Neural-network predictions for known or invented materials (not calculations)

When Y₅GaCo₂Te₅ (space group P6̄m2) is calculated with ML-HSE06, the estimated energy band gap is 0.00 eV.
When the (100) surface of Sc7Cl9 (space group Pa-3) is calculated with ML-r2SCAN+rVV10, the ionization potential is 3.90 eV.
We ran ML-HSE06 on C6H5N2O6Na (space group P21/c) and found that its estimated energy band gap is 3.14 eV.
We ran an ML model of a dielectric-dependent hybrid+SOC on LaLuₓY₁₋ₓO₃ (x = 0.75)/KNbO₃, pseudomorphic on KTaO₃(001) (remark: this method failed a lab check) and found that its conduction band discontinuity ΔE_c (positive if higher in KNbO₃) is -3.91 eV.
When Sr₂SmAsO₆ (space group P2₁/c) is calculated with ML-HSE06 (remark: 4f levels left out), the estimated energy band gap is 5.68 eV.
We ran an ML model of the study of adsorption in HSE06+D4 (starting from r2SCAN's structures) on a (100)-oriented HfV₅N₆ surface (space group C2/m) and found that its H adsorption energy (HSE06+D4) is -0.30 eV.
When single-layer BiOCl in contact with graphite is calculated with ML-r2SCAN+rVV10, the unrelaxed work of separation W_sep is 0.25 J/m².
We ran ML-r2SCAN on CdTi₃O₇ (space group P2₁/m) and found that its mean κ_lat at 300 K with no phonon–isotope scattering (r2SCAN phonon BTE) is 2.92 W/m·K.
When Sc2PdVO7 (space group P-1) is calculated with ML-r2SCAN, the electron band mass is 3.1 m₀.
We ran ML-r2SCAN on a (111)-oriented NaPd₃ surface (space group Pm3̄m) and found that its surface formation energy is 1.02 J/m².
When amorphous (TiO₂)₀.₈₄(SiO₂)₀.₁₆ is calculated with ML-r2SCAN+rVV10 (remark: a learned potential made the glass), the per-atom formation energy is -3.23 eV/atom.
When CsLa₂NbO₆ (space group C2/m) is calculated with ML-r2SCAN, the modulus of rigidity is 33.9 GPa.
When N on S's site in BaS3 (space group P-421m) is calculated with ML-r2SCAN+rVV10 with HSE06 band edges (remark: further charges may be stable), the (+1/0) level relative to the valence band maximum is 0.54 eV.
We ran ML-r2SCAN on Ti₆Sn₂O (space group P4/mnc) and found that its ω_p is 1.78 eV.
When K_Ba in Ba₃SbN (space group P6₃/mmc) (in the growth limit that most favours this defect) is calculated with ML-r2SCAN+rVV10 with HSE06 band edges (remark: further charges may be stable), the energy of defect formation with the Fermi level at the gap centre is 0.38 eV.
We ran ML-r2SCAN+rVV10 on MgSnGeAs2P2 (space group P-4m2) (at 300 K) and found that its κ_lat without phonon-isotope scattering is 9.8 W/m·K.